Estimated by a model fitted to DFT

With ML-r2SCAN+rVV10, we obtain for AgMg(110) on Ta-ended Ta2B(001) (CuAl2 structure) (remark: this method has passed no lab check, and failed one on pairs that react) an ideal work of separation (W_sep) of 2.8 J/m^2. With ML-r2SCAN+rVV10, we obtain for I4/mcm Ba3TiS5(001) on Cmcm Sr3Sn2O7(100) a separation work of 0.6 J/m^2. With ML-r2SCAN+rVV10, we obtain for tetragonal strontium disulfide (112) deposited on rock-salt lithium fluoride (100) a separation work of 0.5 J/m^2. Calculations on orthorhombic Y₄C₅(010) deposited on rhombohedral potassium lanthanum sulfide (0001) with ML-r2SCAN+rVV10 (remark: this method failed a lab check: work of separation) yield a separation work of 0.5 J/m^2. Calculations on cubic yttrium hexaboride (110) deposited on rock-salt lithium hydride (100) with ML-r2SCAN+rVV10 (remark: this method failed a lab check: work of separation) yield a separation work of 2.2 J/m^2. Calculations on trigonal samarium oxysulfide (0001) deposited on 1:2 ordered perovskite barium magnesium niobate (0001) with ML-r2SCAN+rVV10 yield a separation work of 1.1 J/m^2. Calculations on monoclinic Nb₆C₅(11-1) deposited on hexagonal Ta₃AlC₂(0001) with ML-r2SCAN+rVV10 yield a separation work of 4.2 J/m^2. Calculations on Fm-3m Ca(100) on P63/mcm Sc5Ge3(10-10) with ML-r2SCAN+rVV10 yield a separation work of 1.6 J/m^2.